Machine-learning estimates, not calculations

| crystal | method | remark | work of separation W_sep [J/m^2] |
|---|---|---|---|
| R-3m MoB2(10-11) on Fm-3m Pb(110) | ML-predicted r2SCAN+rVV10 | - | 2.22 |
| P63/mmc Er(10-10) on C2 Ni5Ge3(110) | ML-predicted r2SCAN+rVV10 | - | 3.66 |
| film of Ru4Si3(001) [Pnma] on ZnSnF6(01-12) [R-3] | ML-predicted r2SCAN+rVV10 | this method failed a lab check: work of separation | 0.77 |
| P63/mmc Cr2AlC(0001) on Pbcm PbO(100) | ML-predicted r2SCAN+rVV10 | this method failed a lab check: work of separation | 1.12 |
| Ce(111)/Ni2B(101) (CuAl2 structure) | ML-predicted r2SCAN+rVV10 | this method has passed no lab check, and failed one on pairs that react | 3.83 |
| film of CrB(010) [Cmcm] on Cu3Al(021) [Pmmn] | ML-predicted r2SCAN+rVV10 | - | 3.47 |
| film of K(111) [Im-3m] on YOF(0001) [R-3m] | ML-predicted r2SCAN+rVV10 | this method failed a lab check: work of separation | 0.35 |
| film of CdS(10-10) [P63mc] on GaN(10-10) [P63mc] | ML-predicted r2SCAN+rVV10 | - | 0.9 |